Estimated by a model fitted to DFT

{"compound": "Ca(001)–MoSi-terminated Mo3Si(001) interface", "method": "ML-predicted r2SCAN+rVV10", "remark": "this method has passed no lab check, and failed one on pairs that react", "work of separation [J/m²]": 2.2}
{"compound": "Ni(111)–ScB2(10−11) interface", "method": "ML-predicted r2SCAN+rVV10", "remark": "this method has passed no lab check, and failed one on pairs that react", "work of separation [J/m²]": 4.1}
{"compound": "P6/mmm AlB2(0001)/Im-3m Nb(111) interface", "method": "ML-predicted r2SCAN+rVV10", "work of separation [J/m²]": 4.9}
{"compound": "Ag(111)–TaB(111) interface", "method": "ML-predicted r2SCAN+rVV10", "remark": "this method has passed no lab check, and failed one on pairs that react", "work of separation [J/m²]": 2.5}
{"compound": "F-43m NiMnSb(100)/F-43m SiC(100) interface", "method": "ML-predicted r2SCAN+rVV10", "remark": "this method failed a lab check: work of separation", "work of separation [J/m²]": 4.7}
{"compound": "P63/mmc Co(0001)/Cmcm NaAlF4(010) interface", "method": "ML-predicted r2SCAN+rVV10", "remark": "this method failed a lab check: work of separation", "work of separation [J/m²]": 0.3}
{"compound": "Fm-3m ZrC(100)/P-3m1 SnSe2(0001) interface", "method": "ML-predicted r2SCAN+rVV10", "remark": "this method failed a lab check: work of separation", "work of separation [J/m²]": 1.2}
{"compound": "CuZn(110)–VSi2(0001) interface", "method": "ML-predicted r2SCAN+rVV10", "remark": "this method has passed no lab check, and failed one on pairs that react", "work of separation [J/m²]": 2.8}
{"compound": "Pnma Ru2Si(100)/Fm-3m Al(100) interface", "method": "ML-predicted r2SCAN+rVV10", "work of separation [J/m²]": 4.8}
{"compound": "Pm-3m YAg(110)/Pnma IrGe(101) interface", "method": "ML-predicted r2SCAN+rVV10", "work of separation [J/m²]": 3.1}
{"compound": "Fd-3m ScNi2(100)/P63/mmc VP(10-10) interface", "method": "ML-predicted r2SCAN+rVV10", "work of separation [J/m²]": 3.4}
{"compound": "R-3m CdCl2(0001) on P-3m1 Sm2O2S(01-11)", "method": "ML-predicted r2SCAN+rVV10", "work of separation [J/m²]": 0.3}
{"compound": "I4/mcm Mo5Ge3(101)/P21/c MoO2(10-1) interface", "method": "ML-predicted r2SCAN+rVV10", "work of separation [J/m²]": 2.5}
{"compound": "Fm-3m Au(111) on C2/c SnNb2O6(100)", "method": "ML-predicted r2SCAN+rVV10", "remark": "this method failed a lab check: work of separation", "work of separation [J/m²]": 0.6}
{"compound": "Cmcm CaAg(111)/P4/mmm TiAlN2(001) [rock salt (100)] interface", "method": "ML-predicted r2SCAN+rVV10", "work of separation [J/m²]": 1.2}
{"compound": "Pm-3m BaSnO3(110) on P4/nmm Bi2OS2(001)", "method": "ML-predicted r2SCAN+rVV10", "work of separation [J/m²]": 0.7}
{"compound": "I41/amd YSi2(001)/I-42m Cu2HgGeS4(110) interface", "method": "ML-predicted r2SCAN+rVV10", "remark": "this method failed a lab check: work of separation", "work of separation [J/m²]": 1.3}
{"compound": "I-42m Cu2CdSnS4(001) on R-3m LaCuO2(01-12)", "method": "ML-predicted r2SCAN+rVV10", "work of separation [J/m²]": 0.7}
{"compound": "P4/mmm TiAl(101) on Pnnm OsSb2(010)", "method": "ML-predicted r2SCAN+rVV10", "remark": "this method failed a lab check: work of separation", "work of separation [J/m²]": 2.4}
{"compound": "Pm-3m RuAl(111)/F-43m InP(111)A interface", "method": "ML-predicted r2SCAN+rVV10", "remark": "this method failed a lab check: work of separation", "work of separation [J/m²]": 3.7}
{"compound": "Fm-3m HoS(100)/P21212 Pd7Se4(010) interface", "method": "ML-predicted r2SCAN+rVV10", "work of separation [J/m²]": 2}
{"compound": "Im-3m Ta(100)/Fm-3m Na2O(110) interface", "method": "ML-predicted r2SCAN+rVV10", "remark": "this method failed a lab check: work of separation", "work of separation [J/m²]": 2.1}
{"compound": "I4/mmm In(110)/R-3m BaTiF6(10-10) interface", "method": "ML-predicted r2SCAN+rVV10", "remark": "this method failed a lab check: work of separation", "work of separation [J/m²]": 0.2}
{"compound": "Fm-3m Rh2P(110) on Pm-3n V3Sb(110)", "method": "ML-predicted r2SCAN+rVV10", "work of separation [J/m²]": 4.8}
{"compound": "P6422 TaSi2(0001)/Fm-3m Cu(111) interface", "method": "ML-predicted r2SCAN+rVV10", "work of separation [J/m²]": 3.6}
{"compound": "Fd-3m LaMg2(111)/Pm-3n Nb3Pt(111) interface", "method": "ML-predicted r2SCAN+rVV10", "work of separation [J/m²]": 3}
{"compound": "Pm-3m Ti3InN(100) on P63/mmc Tb(10-10)", "method": "ML-predicted r2SCAN+rVV10", "work of separation [J/m²]": 2.6}
{"compound": "P6322 Ni3N(11-21) on I-42m Ag2BaGeS4(110)", "method": "ML-predicted r2SCAN+rVV10", "remark": "this method failed a lab check: work of separation", "work of separation [J/m²]": 1.7}
{"compound": "I4/mmm Ca4P2O(001) on I4/mmm Sr2ZnN2(001)", "method": "ML-predicted r2SCAN+rVV10", "work of separation [J/m²]": 0.7}
{"compound": "P63/mmc Ti2GaN(0001)/Fm-3m GdSb(100) interface", "method": "ML-predicted r2SCAN+rVV10", "work of separation [J/m²]": 2.8}
{"compound": "Pm-3n Cr3Si(100) on Fm-3m Co2FeGa(100)", "method": "ML-predicted r2SCAN+rVV10", "work of separation [J/m²]": 4.6}
{"compound": "I41/a SrMoO4(001) on I4mm BaSrTi2O6(110) [perovskite (100)]", "method": "ML-predicted r2SCAN+rVV10", "work of separation [J/m²]": 1.3}